{"formula": "La₁₃Pt₂", "sg": "P1̄, No. 2", "xc": "ML-r2SCAN meta-GGA", "ωp [eV]": 1.81}
{"formula": "NiSn2Te3", "sg": "P4/mmm", "xc": "ML-r2SCAN+rVV10", "estimated electronic band gap [eV]": 0.00}